crystal  symmetry  functional  phonon free energy Fph(298 K) [meV per atom]
tetragonal Ag2CdTiSe4  I-42m, tetragonal  ML-r²SCAN+rVV10  -54